# Neural-network predictions for materials that may not exist (not first-principles results)

[ML-r²SCAN+rVV10] K(110) coating on Li2CO3(001) (remark: this method failed a lab check): W_sep = 0.19 J/m2
[ML-DFT-HSE06] Rb2Hg2PtBr8 (P1): high-frequency dielectric constant = 3.62
[ML-r²SCAN+rVV10] Co2Pd2SeS (Cm): estimated electronic band gap = 0.00 eV
[ML-r²SCAN+rVV10] LiGaSe2 (P-4m2): G-modulus = 19.6 GPa
[an ML model of a dielectric-dependent hybrid with spin–orbit coupling] β-Ga2O3/β-AlGaO3 on β-Al0.25In0.25Ga1.5O3(010) (remark: this method failed a lab check): valence band step from β-AlGaO3 to β-Ga2O3 = 0.01 eV
[ML-DFT-r2SCAN] SnGa4O7(001) surface (Cmce), from the bulk band edges: ionization potential = 6.58 eV
[ML-DFT-r2SCAN] ScGa2 (I4/mcm): electron-phonon resistivity at 300 K = 22.6 micro-ohm cm
[ML-DFT-r2SCAN] La2Zn11CuRuAu5(010) surface (Pmn2_1): electron work function = 4.05 eV
[ML-DFT-r2SCAN] Mn2Pd4MgSn (R-3m): formation enthalpy = -0.59 eV per atom
[ML-r²SCAN with HSE06 band edges] BaSbO2Cl (Cmcm), interstitial H, in the growth that favours it most (remark: further charges may be stable): E_form (EF at midgap) = 1.44 eV
[ML-HSE06 with spin–orbit coupling] Si0.1875Ge0.6875Sn0.125–Ge0.03125Si0.96875 heterointerface, (001) orientation, at the in-plane lattice constant of Si0.25Ge0.75 (remark: this method failed a lab check): conduction band step from Si0.1875Ge0.6875Sn0.125 to Si0.96875Ge0.03125 = -0.65 eV
[ML-DFT-r2SCAN] Ge2S (P6_3/mmc), Ge–S exchange defect, charge: 0: formation energy of a close antisite pair = 1.31 eV
[ML-HSE06 with spin–orbit coupling] Zn0.4375Hg0.5625Te–MgSe0.75S0.25 heterointerface, (001) orientation, at the in-plane lattice constant of GaSb (remark: this method failed a lab check): valence band step from MgS0.25Se0.75 to Hg0.5625Zn0.4375Te = 1.96 eV
[ML-r²SCAN+U] Ag2ZnMnO4 (P-3m1), T = 300 K: monoisotopic lattice thermal conductivity = 18.7 W/m-K
[ML-r²SCAN+rVV10] Lu2TeSeS(001) surface (Fddd), from the bulk band edges: ionization potential = 5.51 eV
[an ML model of the study of a defect (r²SCAN+rVV10, against HSE06's band edges)] PdSiSe3 (C2/m), interstitial H (remark: further charges may be stable): ΔHf of the defect at EF = E_VBM + Eg/2 in its most favorable growth limit = 1.26 eV
[ML-DFT-HSE06] Li2HfTe2S (C2/m): estimated electronic band gap = 1.30 eV
[ML-DFT-r2SCAN] MgScZrN3 (P3m1): me* = 0.49 m_0
[ML-DFT-r2SCAN] AlHf deposited on ZrO2 (remark: a learned potential made the glass; this method failed a lab check): Φm,eff = 3.76 eV
[ML-r²SCAN+rVV10] trigonal Se(10-10) on top of cubic FeS2(100) (remark: this method failed a lab check): W_sep = 0.55 J/m2
[ML-r²SCAN+rVV10] Ca(001) coating on Ti2N(110) (remark: this method failed a lab check): W_sep = 1.76 J/m2
[ML-r²SCAN+rVV10] CdSbAs (Cmcm): plasma frequency ωp = 4.47 eV
[ML-r²SCAN+U] NaZrMn2(HPO4)2(PO4) (C2/c), (010) slab, from the bulk band edges: ionization potential = 5.97 eV
[ML-DFT-r2SCAN] Ho3NiGaS7 (P63): me* = 5.9 m_0